This document contains no calculations or measurements, only machine-learned estimates of what each named method would give. Some random noise has been added.

The bulk-to-interface transfer energy (dopant energy at the best interface site minus that in the semiconductor) for As on a host lattice site at the boundary between Si(001) and a film of ScPd₂Ga (relaxed from COD 1523491) (remark: an idealized interface), according to estimated r2SCAN meta-GGA, is -0.6 eV.
Our estimated HSE06 hybrid DFT estimate of the total complex binding energy (summed formation energies of the neutral constituents minus that of the neutral cluster) for the As2Se2V cluster in silicon (Si) is 9.3 eV.
Estimated HSE06 hybrid DFT puts the binding energy (energy released on pairing) for neutral defects for a Ba–Cu defect pair (Ba(Ge)–Cu(Ge)) in diamond-cubic germanium at 1.8 eV.
Turning to the dopant-decorated vacancy Te2SiV in germanium (Ge), the estimated HSE06 hybrid DFT total binding energy (neutral cluster relative to all its separate neutral parts, positive if bound) amounts to 4.7 eV.
